Surrogate-model predictions

compound; theory; remark; work of separation [J/m²]
P63/mmc Ti2GaC(0001) on Im-3m K(110); ML-predicted r²SCAN+rVV10; -; 0.9
MAX-phase Ti2AlN (0001)/α-BiNbO4 (010); ML-predicted r²SCAN+rVV10; this method failed a lab check: work of separation; 3.5
Au(001) on LaInO3(010) (orthorhombic perovskite structure); ML-predicted r²SCAN+rVV10; this method failed a lab check: a work of adhesion's change between two substrates; 1.6
rhombohedral LiCoO2 (0001)/rhombohedral MgTiO3 (01-12); ML-predicted r²SCAN+rVV10; -; 1.2
cubic Ir (100)/tetragonal MgH2 (110); ML-predicted r²SCAN+rVV10; this method failed a lab check: work of separation; 3.1
Zr (0001)/N-ended δ-MoN-type MoN (11−20); ML-predicted r²SCAN+rVV10; this method has passed no lab check, and failed one on pairs that react; 4.4
orthorhombic Sb2Se3 (100)/cubic KZnF3 (100); ML-predicted r²SCAN+rVV10; -; 0.4
La (111)/molybdenum disilicide-type WSi2 (001); ML-predicted r²SCAN+rVV10; this method has passed no lab check, and failed one on pairs that react; 3.4
orthorhombic antiperovskite Sr3SiO (010)/tetragonal Ca4As2O (001); ML-predicted r²SCAN+rVV10; -; 0.9
fcc Ag (111)/hexagonal Ru (10-10); ML-predicted r²SCAN+rVV10; -; 3
Pnma Pt2Ge3(201) on Ccce AuSn4(010); ML-predicted r²SCAN+rVV10; -; 1.3
cubic MgPd (100)/orthorhombic Te2SO7 (010); ML-predicted r²SCAN+rVV10; this method failed a lab check: work of separation; 0.9
D03 Fe3Al (111)/hexagonal TaB2 (0001); ML-predicted r²SCAN+rVV10; -; 4.2
cubic LaRu2 (100)/fluorite-type PtIn2 (111); ML-predicted r²SCAN+rVV10; -; 2.4
C15 YNi2 (100)/cubic BP (110); ML-predicted r²SCAN+rVV10; this method failed a lab check: work of separation; 2.8
hexagonal LaGa2 (10-11)/c-BN (110); ML-predicted r²SCAN+rVV10; this method failed a lab check: work of separation; 1
Fm-3m KBr(100) on R-3m MgCN2(01-12); ML-predicted r²SCAN+rVV10; -; 0.3
R3m InSe(0001) on R-3m Sr2NBr(0001); ML-predicted r²SCAN+rVV10; -; 0.2
Na (110)/Y-ended aluminium diboride-type YB2 (0001); ML-predicted r²SCAN+rVV10; this method has passed no lab check, and failed one on pairs that react; 0.9
fcc Rh (111)/tetragonal BaHI (001); ML-predicted r²SCAN+rVV10; this method failed a lab check: work of separation; 0.9
orthorhombic Bi2S3 (100)/monoclinic MgV2O6 (001); ML-predicted r²SCAN+rVV10; -; 0.3
bcc Nb (110)/fcc Au (100); ML-predicted r²SCAN+rVV10; -; 3.9
α2-Ti3Al (10-10)/tetragonal MgF2 (101); ML-predicted r²SCAN+rVV10; this method failed a lab check: work of separation; 1.7
Fd-3m ScNi2(111) on Fm-3m Pt(111); ML-predicted r²SCAN+rVV10; -; 5.4
P21/m ZrTe3(001) on I4/mmm Ba2PbO4(001); ML-predicted r²SCAN+rVV10; this method failed a lab check: work of separation; 0.4
hexagonal TiB2 (0001)/hexagonal ZrNi3 (10-10); ML-predicted r²SCAN+rVV10; -; 5.5
R-3m B13C2(0001) on P3121 AlPO4(0001); ML-predicted r²SCAN+rVV10; this method failed a lab check: work of separation; 2.2
orthorhombic IrGe (101)/trigonal MgI2 (0001); ML-predicted r²SCAN+rVV10; this method failed a lab check: work of separation; 0.3
orthorhombic Mo2C (101)/monoclinic ZnV2O6 (10-1); ML-predicted r²SCAN+rVV10; this method failed a lab check: work of separation; 2.1
hexagonal TaB2 (10-12)/C15 PrMg2 (111); ML-predicted r²SCAN+rVV10; -; 3.2
palmierite-type Ba3V2O8 (01-12)/orthorhombic Li2PdO2 (001); ML-predicted r²SCAN+rVV10; -; 0.8
cubic Ir (100)/tetragonal MnAl (201); ML-predicted r²SCAN+rVV10; -; 5.4